At the ML-r2SCAN meta-GGA level, GeZnIn (space group P3m1, trigonal) shows a plasma frequency of 8.13 eV.
According to ML-r2SCAN+rVV10, the Td-WTe$_{2}$/1L-WSi$_{2}$N$_{4}$ contact has a work of separation without relaxation of 0.27 J m-2.
At the ML-r2SCAN+rVV10 with HSE06 band edges level, a TiAlN$_{2}$(001) [rock salt (100)]/AgAlO$_{2}$(10$\bar{1}$0) stack (remark: this method failed a lab check) shows an electron injection barrier of 0.59 eV.
According to ML-r2SCAN meta-GGA, PdThS$_{3}$ (space group Pnma, orthorhombic) (calculated at 300 K) has a k$_{L}$ (no isotope scattering) of 2.43 W m-1 K-1.
At the ML-HSE06 hybrid DFT level, SnZn2F6 (space group C2/c) shows a predicted E$_{g}$ of 4.80 eV.
According to ML-r2SCAN+rVV10, Al$_{3}$Sc(111) deposited on SrO-terminated cubic perovskite-type SrTiO$_{3}$(001) (remark: this method failed a lab check) has a work of separation W$_{sep}$ of 0.95 J m-2.
At the ML-r2SCAN meta-GGA level, the Li$_{3}$InO$_{3}$ (0001) surface (space group P$\bar{3}$1c, trigonal) (from the bulk band edges) shows an IP of 4.59 eV.
According to ML-r2SCAN with HSE06's shift, non-crystalline 59.3SiO$_{2}$–24.4TiO$_{2}$–8.1B$_{2}$O$_{3}$–8.1P$_{2}$O$_{5}$ (mol%) (remark: a learned potential made the glass; this method failed a lab check) has a predicted band gap energy by the Tauc method of 4.73 eV.